# Neural-network predictions for known or invented materials

[ML-r²SCAN+rVV10] a-Ti0.73La0.27Ox (remark: a learned potential made the glass): Young's modulus = 108 GPa
[ML-r²SCAN+rVV10] CuNi2 (C2/m, #12), (310) face: work function = 4.9 eV
[ML-r²SCAN+rVV10 with HSE06 band edges] Na(110) deposited on La-ended La2SiO5(010) (X1 oxyorthosilicate structure): electron barrier = 1.3 eV
[ML-r2SCAN] a-Ti0.44Ba0.36La0.2Ox (remark: a learned potential made the glass): static dielectric constant = 18
[ML-HSE06+SOC] InP/AlAs0.125Sb0.875 on GaSb(001) (remark: this method failed a lab check): hole barrier from the first layer into the second = -0.4 eV
[ML-r2SCAN] RbDyF4 (P4/mmm): hole mass = 5 m_e
[ML-r²SCAN+rVV10] Pm-3m VIr3(110) on R3m Sb2TeSe2(0001), fit 2 (remark: this method failed a lab check): work of separation = 2.3 J/m²
[ML-r2SCAN] amorphous Y40Sb35Sc25 oxide (remark: a learned potential made the glass): predicted gap with tail states = 3.5 eV
[ML-r2SCAN] Ru2SmCP (Cmcm, #63), (100) face: surface energy = 2.1 J/m²
[ML-r²SCAN+rVV10 with HSE06 band edges] TiAl(101) deposited on ZnWO4(010) (wolframite structure): electron barrier = 0.4 eV
[ML-r2SCAN] Sr4Sb6O19 (I23, #197): electron effective mass = 0.4 electron masses
[ML-r²SCAN+rVV10 with HSE06 band edges] F-43m BN(100) on Pm-3m BaTiS3(100): valence offset (film less substrate) = -0.7 eV
[ML-r2SCAN] amorphous Ti37Pb27Zr21Si15 oxide (remark: a learned potential made the glass): static dielectric constant = 20
[ML-r²SCAN with HSE06 band edges] K2Li6CeO6 (R-3), Zn on Li's site, in the growth that favours it most (remark: further charges may be stable): formation energy with Fermi level in mid gap = 0.2 eV
[ML-r²SCAN+rVV10] a-Hf0.73Si0.2Mg0.07Ox (remark: a learned potential made the glass): density = 7.7 g/cm³
[ML-r2SCAN] AlMn4HfSi2N8 (Pm, #6): formation energy = -1.0 eV per atom
[ML-r2SCAN] Ga6Pd7Sc4 (Im-3m, #229), (211) face: surface energy = 1.5 J/m²
[ML-r²SCAN with HSE06's shift] amorphous Ge58Ni42 oxide (remark: a learned potential made the glass; this method failed a lab check): predicted Tauc gap = 4.0 eV
[ML-HSE06+SOC] In0.5625Al0.4375As/Zn0.375Mg0.625Se on InP(001) (remark: this method failed a lab check): hole barrier from the first layer into the second = 1.2 eV
[ML-r²SCAN+rVV10] C12H8CoN8S2 (P-1, #2), neutral vacancy on the sulfur sublattice (V_S), S-rich: formation energy = 1.1 eV
[ML-HSE06+SOC] InxAl1−xN (x = 0.25)/InxGa1−xN (x = 0.375), strained to GaN (0001) (remark: this method failed a lab check): hole barrier from the first layer into the second = -0.5 eV
[ML-r2SCAN] Pr4RhSn8 (Pmm2) (remark: 4f levels left out): predicted band gap = 0.0 eV
[ML-r²SCAN+rVV10] Co(10-10)/single-layer h-BN: unrelaxed work of separation = 0.5 J/m²
[ML-r2SCAN] crystalline HfTi on amorphous Al2O3 (remark: a learned potential made the glass): unrelaxed work of separation = 4.3 J/m²